These calculated values have been blurred a little, so none is exact

Compound & Space group & Case & Theory & Transition level ε(2+/+) measured from the VBM [eV] \\
\hline
wurtzite AlN & P6$_{3}$mc, no. 186 & $\mathrm{Ge_{Al}}$–$\mathrm{V_{Al}}$ center & approximate hybrid DFT (HSE06) & 0.5 \\